One useful number: LaFe0.89Ni0.11O3 has an ML-estimated refractive index n of 2.36.

One useful number: BaGaCBr4O (#2) has an ML-estimated refractive index n of 1.82.